Surrogate-model predictions

ML-predicted r2SCAN+rVV10 gives Sc3InN (100) on a MoB (001) substrate a work of separation of 4.1 J m⁻².
ML-predicted r2SCAN+rVV10 gives NbBO4 (100) on a ZnGeAs2 (101) substrate a work of separation of 0.8 J m⁻².
ML-predicted r2SCAN+rVV10 predicts that PdGe (111) on a HfC (100) substrate has a work of separation of 1.9 J m⁻².
ML-predicted r2SCAN+rVV10 gives Sr2Nb5O9 (001) on a cubic GeTe (110) substrate (remark: this method failed a lab check: work of separation) a work of separation of 1.1 J m⁻².
ML-predicted r2SCAN+rVV10 predicts that P6/mmm ThNi2(0001) on Pm-3m SrTiO3(110) (remark: this method failed a lab check: work of separation) has a work of separation of 1.8 J m⁻².
ML-predicted r2SCAN+rVV10 gives PtSb (10-11) on a NiS (11-20) substrate a work of separation of 1.4 J m⁻².
ML-predicted r2SCAN+rVV10 predicts that Al4C3 (0001) on a Ba2In2O5 (100) substrate has a work of separation of 1.4 J m⁻².
ML-predicted r2SCAN+rVV10 predicts that Ta3N5 (001) on an AlGaN2 (010) [wurtzite (10-10)] substrate has a work of separation of 1.8 J m⁻².